Neural-network predictions (not calculations):

Calculations on tetragonal Ag₄HfO₄ in I4̄2m with ML-DFT-HSE06 yield a reflectance below the gap of 0.127.
With ML-DFT-r2SCAN, we obtain for monoclinic KGa₅S₈ in C2/m a distance to the next conduction band of 0.33 eV.
Calculations on monoclinic CsSc₃Cu₂Te₆ in P2 with ML-DFT-HSE06 yield a density of 5.35 g/cm³.
Calculations on orthorhombic C₄H₆N₂O₃ in P2₁2₁2₁ with ML-r2SCAN+rVV10 yield a density of 1.61 g/cm³.